{"formula": "face-centered cubic metallic rhodium", "case": "isolated Pt solute atom", "xc": "ML-r2SCAN", "enthalpy of solution from the pure element [eV]": -0.1}
{"formula": "amorphous Zn0.57Si0.23Sn0.13Ga0.07O1.395", "xc": "ML-r²SCAN+rVV10", "remark": "a learned potential made the glass", "formation energy [eV/atom]": -2.0}
{"formula": "tetragonal iron monosulfide (FeS)", "sg": "P4/nmm", "case": "(001) facet, from the bulk band edges", "xc": "ML-r²SCAN+rVV10", "VBM depth below vacuum [eV]": 5.2}
{"formula": "amorphous B37Co57P6", "xc": "ML-r2SCAN", "remark": "a learned potential made the glass", "mass density [g cm⁻³]": 7.5}
{"formula": "Ti6TeO3", "sg": "P-1", "case": "(11-1) surface", "xc": "ML-r2SCAN", "specific surface energy [J m-2]": 1.1}
{"formula": "ZrGe2O6", "sg": "C2/c", "case": "Nb on Zr's site", "xc": "ML-r²SCAN with HSE06 band edges", "remark": "further charges may be stable", "(-1/0) thermodynamic transition level above the valence band edge [eV]": 5.1}
{"formula": "rhombohedral BeGa16Ge7S11", "sg": "R3c", "xc": "ML-r²SCAN+rVV10", "r2SCAN-BTE orientationally averaged lattice thermal conductivity at 300 K in the isotopically pure limit [W/mK]": 10}
{"formula": "orthorhombic strontium nickel oxide Sr6Ni3O11", "sg": "Immm", "xc": "ML-r2SCAN", "plasma energy [eV]": 1.6}
{"formula": "hexagonal CsScO(CO3)", "sg": "P-62m", "xc": "ML-r2SCAN", "average linear thermal expansion coefficient at 300 K [ppm/K]": 15}
{"formula": "Cr3Rh electrode on amorphous HfO2, interfacial oxygen 4.5 nm⁻²", "xc": "ML-r2SCAN", "remark": "a learned potential made the glass; this method failed a lab check", "effective work function (EWF) [eV]": 4.5}
{"formula": "amorphous B12Fe86P2", "xc": "ML-r2SCAN", "remark": "a learned potential made the glass; the modulus is about 15% above a fully relaxed glass's", "Young's modulus [GPa]": 157}
{"formula": "triclinic praseodymium iron boride PrFe4B", "sg": "P-1", "xc": "ML-r2SCAN", "modulus of rigidity [GPa]": 61}